{"compound": "Be4CuO4F", "space_group": "P-3m1, trigonal", "method": "ML-r²SCAN+rVV10", "conduction-band effective mass [m0]": 0.82}
{"compound": "Mg2SrH6", "space_group": "Immm, orthorhombic", "method": "ML-r2SCAN meta-GGA", "conduction-band effective mass [m0]": 0.49}
{"compound": "B8H20N2O2Sn", "space_group": "Aea2, orthorhombic", "method": "ML-r²SCAN+rVV10", "conduction-band effective mass [m0]": 2.16}
{"compound": "Ca4PtO6", "space_group": "R-3c", "method": "ML-r2SCAN meta-GGA", "conduction-band effective mass [m0]": 3.2}
{"compound": "Sn2Ga2Ta4ZrO19", "space_group": "P312, trigonal", "method": "ML-r²SCAN+rVV10", "conduction-band effective mass [m0]": 1.03}
{"compound": "HfNiZnO4", "space_group": "Imma, orthorhombic", "method": "ML-r²SCAN+U", "conduction-band effective mass [m0]": 0.44}
{"compound": "PbGe2Br6", "space_group": "C2/m, monoclinic", "method": "ML-r²SCAN+U+rVV10", "conduction-band effective mass [m0]": 0.45}
{"compound": "Mg3Sr2S5", "space_group": "P3, trigonal", "method": "ML-r²SCAN+rVV10", "conduction-band effective mass [m0]": 0.48}
{"compound": "SnNa2K3P3", "space_group": "Cmce, orthorhombic", "method": "ML-r²SCAN+rVV10", "conduction-band effective mass [m0]": 0.30}
{"compound": "Cr2PdO6", "space_group": "Pnnm, orthorhombic", "method": "ML-HSE06 with spin-orbit coupling where it matters, over all directions", "conduction-band effective mass [m0]": 3.5}
{"compound": "YBa2SbO6", "space_group": "Fm-3m, cubic", "method": "ML-r2SCAN meta-GGA", "conduction-band effective mass [m0]": 0.43}
{"compound": "Cd3LiKO4", "space_group": "Cm, monoclinic", "method": "ML-r2SCAN meta-GGA", "conduction-band effective mass [m0]": 0.275}
{"compound": "LiCsTeCl6", "space_group": "P312, trigonal", "method": "ML-r²SCAN+rVV10", "conduction-band effective mass [m0]": 2.37}
{"compound": "PtKPS4", "space_group": "I4/mcm, tetragonal", "method": "ML-r²SCAN+rVV10", "conduction-band effective mass [m0]": 0.63}
{"compound": "C8H11N5O3", "space_group": "P-1", "method": "ML-r²SCAN+rVV10", "conduction-band effective mass [m0]": 6.7}
{"compound": "C6H5N2Cl", "space_group": "P-1, triclinic", "method": "ML-r²SCAN+rVV10", "conduction-band effective mass [m0]": 4.8}